Machine-learning estimates, not calculations

surrogate HSE06 run on aluminum nitride, manganese-oxygen pair (Mn_Al–Oᵢ) finished: binding energy (positive if they attract) (Mn_Al(-1) + O_i(-1) → Mn_Al–O_i(-2)) = 0.8 eV
ML-HSE06 run on monoclinic HfO2 [P21/c], Be on Hf's site next to Cu on Hf's site finished: binding energy (positive if they attract) (Be_Hf(-1) + Cu_Hf(-1) → Be_Hf–Cu_Hf(-2)) = 1.15 eV
ML-HSE06 run on gallium nitride, indium-sodium pair (In_Ga–Na_Ga) finished: binding energy (positive if they attract) (In_Ga(0) + Na_Ga(+1) → In_Ga–Na_Ga(+1)) = 0.02 eV
estimated HSE06 run on 4H-silicon carbide, vanadium replacing silicon adjacent to vanadium replacing silicon finished: binding energy (positive if they attract) (between neutral defects) = 0.48 eV
estimated HSE06 run on silicon, nitrogen-lithium pair (N_Si–Liᵢ) finished: binding energy (positive if they attract) (Fermi level at mid-gap) = 0.88 eV
estimated HSE06 run on β-silicon nitride [P6₃/m], scandium-selenium pair (Sc_Si–Se_N) finished: binding energy (positive if they attract) (Sc_Si(-1) + Se_N(+1) → Sc_Si–Se_N(0)) = 0.77 eV
ML-predicted HSE06 run on argutite (germanium dioxide), yttrium-zinc pair (Y_Ge–Zn_Ge) finished: binding energy (positive if they attract) (Fermi level at mid-gap) = -0.57 eV
ML-estimated HSE06 run on monoclinic gallium oxide, arsenic-sulfur pair (As_Ga–S_O) finished: binding energy (positive if they attract) (As_Ga(0) + S_O(0) → As_Ga–S_O(0)) = 0.28 eV